Estimates, from a fitted model

For each compound: ML-estimated band gap [eV]; ML-estimated bulk modulus [gigapascals]
Ca0.9Cu0.1I2 = 4.5, 16.4
Sr0.9Eu0.1I2 = 3.9, 19.8
Ag3Cd2GaSSe4 = 1.6, 51
ZnCN1.6P0.4 = 4.2, 69
CuAl0.34Ga0.66Te2 = 1.5, 52
RbTa3(SeO6)2 = 3.9, 63
CeRbSTe = 2.3, 33.8
K2Co0.2Sn0.8O3 = 2.4, 47.4
Cs3Bi1.6Sb0.4Cl9 = 2.9, 14.0
Cu2Ge2HgS12V4 = 1.0, 67
Nb0.96Ta0.04SnCo = 0.47, 150
IrLa2O7Pb = 0.58, 118
Ba2Ni0.47Cu0.53TeO6 = 2.6, 103
Br2Ca3Se2 = 4.0, 34.6
B6In32S21 = 1.2, 35.3
HgTe2Zn [No. 216] = 0.65, 43.4
Ti0.35Mg0.65N [Fm-3m] = 2.1, 149
Ba6Lu2Mo3O18 [No. 166] = 2.8, 107
La3NS3 = 2.2, 57
Rb2MgV2Se11 = 1.1, 19.3
AgGeS4Y = 2.6, 49.6
ClK6NaO6 = 3.5, 29.3
Na2AgN = 1.2, 38.7
NaCu2O1.92S0.08 = 2.4, 66
In0.2Ga0.8P = 2.2, 82
Zn1.04Si0.31Ge0.594Cu2.03Te0.066Se4 = 1.5, 69
Zn0.9Be0.1S = 3.8, 81
Br5CEr3 = 1.3, 28.1
K2Dy1.95Er0.05Ti3O10 = 3.3, 137
Sn0.4Ge0.6C = 2.1, 164
Ca0.75Cd0.25BiBrO2 = 3.2, 43.4
In2FeS3.54Se0.46 = 1.3, 53